At the ML-r²SCAN+U level, PbCrIO6 (P312, trigonal) (300 K) shows a frequency below which heat is carried (50%) of 71.5 cm-1.
According to ML-r²SCAN, Pr2MgAg2Ge2 (Cmmm, orthorhombic) has a wavelength (dip in reflectance) of 582 nm.